These calculated values have been blurred a little, so none is exact.

Here the valence band lineup (Sn$_{2}$S$_{3}$ measured from CaMg$_{2}$As$_{2}$) for Pnma Sn2S3(001) on P-3m1 CaMg2As2(0001) is given by approximate r2SCAN+rVV10 with HSE06 band edges as about -1.12 eV.
Our approximate r2SCAN+rVV10 with HSE06 band edges estimate of the valence band lineup (CdS measured from Nd$_{2}$O$_{2}$Te) for hexagonal CdS(10$\bar{1}$0) deposited on tetragonal Nd$_{2}$O$_{2}$Te(101) (remark: 4f levels left out) is about -2.13 eV.
We report the approximate r2SCAN+rVV10 with HSE06 band edges valence band lineup (InF$_{3}$ measured from Y$_{2}$O$_{3}$) for R-3c InF3(10-14) on Ia-3 Y2O3(110) as about -3.2 eV.
Based on approximate r2SCAN+rVV10 with HSE06 band edges, the valence band lineup (CaNb$_{2}$O$_{4}$ measured from BaSnO$_{3}$) for orthorhombic CaNb$_{2}$O$_{4}$(100) deposited on cubic BaSnO$_{3}$(100) is estimated at about 3.5 eV.
Estimated valence band lineup (Ta$_{2}$O$_{5}$ measured from HfO$_{2}$) for monoclinic Ta$_{2}$O$_{5}$(100) deposited on cubic HfO$_{2}$(110) (approximate r2SCAN+rVV10 with HSE06 band edges): about -0.04 eV.
If you need the valence band lineup (SrF$_{2}$ measured from Ho$_{2}$O$_{3}$) for cubic SrF$_{2}$(110) deposited on cubic Ho$_{2}$O$_{3}$(110) (remark: 4f levels left out), approximate r2SCAN+rVV10 with HSE06 band edges gives -2.92 eV.
Going by approximate r2SCAN+rVV10 with HSE06 band edges, the valence band lineup (InGaO$_{3}$ measured from LaYO$_{3}$) for hexagonal InGaO$_{3}$(0001) deposited on orthorhombic LaYO$_{3}$(110) should be -1.26 eV.
Applied to tetragonal BaTiO$_{3}$(100) deposited on monoclinic Ba$_{2}$ZnO$_{3}$(001), approximate r2SCAN+rVV10 with HSE06 band edges gives the valence band lineup (BaTiO$_{3}$ measured from Ba$_{2}$ZnO$_{3}$) as about -0.46 eV.
The approximate r2SCAN+rVV10 with HSE06 band edges functional places the valence band lineup (BiScO$_{3}$ measured from InGaAs$_{2}$) for monoclinic BiScO$_{3}$(010) deposited on tetragonal InGaAs$_{2}$(112) [zincblende (110)] at about -2.34 eV.
The short answer is that the approximate r2SCAN+rVV10 with HSE06 band edges valence band lineup (Ca$_{2}$GeO$_{4}$ measured from LiZnN) for orthorhombic Ca$_{2}$GeO$_{4}$(100) deposited on cubic LiZnN(100) is about -3.7 eV.
For reference, the approximate r2SCAN+rVV10 with HSE06 band edges valence band lineup (AlF$_{3}$ measured from Ba$_{3}$As$_{14}$) for R-3c AlF3(11-20) on P21/c Ba3As14(010) is about -6.47 eV.
The approximate r2SCAN+rVV10 with HSE06 band edges value of the valence band lineup (Cs$_{2}$S$_{3}$ measured from Bi$_{4}$O$_{7}$) for orthorhombic Cs$_{2}$S$_{3}$(110) deposited on triclinic Bi$_{4}$O$_{7}$(010) is about 1.0 eV.
Entry for P63/mmc MoTe2(0001) on Cmm2 V2MoO8(010): approximate r2SCAN+rVV10 with HSE06 band edges valence band lineup (MoTe$_{2}$ measured from V$_{2}$MoO$_{8}$) = 1.39 eV.
Evaluating the valence band lineup (AlP measured from ZnAl$_{2}$Te$_{4}$) for cubic AlP(100) deposited on tetragonal ZnAl$_{2}$Te$_{4}$(100) with approximate r2SCAN+rVV10 with HSE06 band edges gives -0.8 eV.
For R-3m YOF(0001) on Fm-3m Mg2Si(111), the valence band lineup (YOF measured from Mg$_{2}$Si) expected from approximate r2SCAN+rVV10 with HSE06 band edges is -5.06 eV.
The approximate r2SCAN+rVV10 with HSE06 band edges value of the valence band lineup (Nb$_{2}$O$_{5}$ measured from GeO$_{2}$) for monoclinic Nb$_{2}$O$_{5}$(100) deposited on trigonal GeO$_{2}$(10$\bar{1}$0) is 1.43 eV.
In the approximate r2SCAN+rVV10 with HSE06 band edges description of cubic LaAlO$_{3}$(110) deposited on rhombohedral ZnSnF$_{6}$(01$\bar{1}$2), the valence band lineup (LaAlO$_{3}$ measured from ZnSnF$_{6}$) is 3.06 eV.
With exchange and correlation described by approximate r2SCAN+rVV10 with HSE06 band edges, the valence band lineup (LaCuOS measured from HfSiO$_{4}$) for tetragonal LaCuOS(001) deposited on tetragonal HfSiO$_{4}$(100) is 4.12 eV.
